# Predictions of a model fitted to DFT for known or invented materials (not calculations)

[ML-r2SCAN] YNbRh2Bi2 (space group Pmn21): maximum phonon gap = 4 cm-1
[ML-r2SCAN] Ba2Ca(ScO3)2 (space group C2/m): maximum phonon gap = 4 cm-1
[ML-r2SCAN+rVV10] KBiGeS4 (space group P21): maximum phonon gap = 52 cm-1
[ML-r2SCAN] SrC4O4 (space group I4/mcm): maximum phonon gap = 417 cm-1
[ML-r2SCAN] CaZn2Hf2O7 (space group Imm2): maximum phonon gap = 12 cm-1
[ML-r2SCAN] CoAl2Si2 (space group C2/m): maximum phonon gap = 0 cm-1
[ML-r2SCAN+rVV10] GeO (space group P4/nnc): maximum phonon gap = 9 cm-1
[ML-r2SCAN] Mg3FePd9Si5 (space group P-62m): maximum phonon gap = 22 cm-1
[ML-r2SCAN+U] Ba2MnPuO6 (space group Fm-3m): maximum phonon gap = 54 cm-1
[ML-r2SCAN+rVV10] In2TeS2 (space group I41md): maximum phonon gap = 52 cm-1
[ML-r2SCAN] La2OTeF2 (space group P63/m): maximum phonon gap = 16 cm-1
[ML-r2SCAN+rVV10] Y4Ta2Ni7S11 (space group P-43m): maximum phonon gap = 48 cm-1